Machine-learning estimates, not calculations

| Compound | Symmetry | System | Functional | Result |
|---|---|---|---|---|
| HfO2 | Pca21 | In occupying one Hf site as a nearest neighbour of a single S atom replacing O | ML-HSE06 | binding energy (attraction positive) for In_Hf(-1) + S_O(+2) → In_Hf–S_O(+1) 0.83 eV |
| alpha-Al2O3 | - | Ta substituting for Al next to a single Mg atom replacing Al | ML-estimated HSE06 | pair binding energy at total charge 0 0.59 eV |
| silicon | - | N on Si's site next to interstitial Cr | estimated HSE06 | energy lowering upon pairing, N_Si(0) + Cr_i(+1) → N_Si–Cr_i(+1) 1.19 eV |
| HfZrO4 | Pc | nearest-neighbour configuration of B occupying one Hf site and the Ti_Hf substitutional defect, an ordered alloy | ML-predicted HSE06 | charge-conserving binding energy for B_Hf(-1) + Ti_Hf(0) → B_Hf–Ti_Hf(-1) 0.36 eV |
| baddeleyite (ZrO2) | - | tellurium in place of one oxygen atom next to a Ti_Zr substitution | ML-estimated HSE06 | charge-conserving binding energy for Te_O(+2) + Ti_Zr(0) → Te_O–Ti_Zr(+2) 1.15 eV |
| 4H-SiC | - | carbon vacancy defect paired with an interstitial vanadium atom | ML-estimated hybrid DFT (HSE06) | binding energy Eb (energy released on pairing) for neutral pair from neutral constituents 3.89 eV |
| quartz-type GeO2 | - | Ga replacing a Ge atom next to an O interstitial | ML-predicted HSE06 | binding energy (positive if they attract) (Ga_Ge(0) + O_i(+1) → Ga_Ge–O_i(+1)) 1.72 eV |
| beta-Ga2O3 | - | 1NN complex of N at a site normally held by O with Cd on the Ga sublattice | ML-predicted HSE06 | binding energy of the pair in charge state -2 -0.73 eV |
| C | Fd-3m | substitutional Ga on the C site as a nearest neighbour of one Sn atom in place of a host C atom | surrogate HSE06 | fixed-charge binding energy for Ga_C(-1) + Sn_C(0) → Ga_C–Sn_C(-1) -2.42 eV |